WN2 [P63/mmc], Ga on N's site / ML-r²SCAN with HSE06 band edges (remark: further charges may be stable) / (+1/0) donor level above the valence band: 0.67 eV
tetragonal ZrCaP$_2$O$_8$ [I$\bar{4}$m2], point defect Al$_{\mathrm{Zr}}$ / ML-HSE06 hybrid DFT (remark: further charges may be stable) / (+1/0) donor level above the valence band: 0.49 eV
monoclinic InCd$_2$LiS$_4$ [Cm], point defect Cd$_{\mathrm{i}}$ / ML-r²SCAN with HSE06 band edges (remark: further charges may be stable) / (+1/0) donor level above the valence band: 2.06 eV
Tb₂PdO₄ [Cmce, No. 64], interstitial hydrogen atom (Hᵢ) / ML-r²SCAN+rVV10 with HSE06 band edges (remark: further charges may be stable; 4f levels left out) / (+1/0) donor level above the valence band: 1.54 eV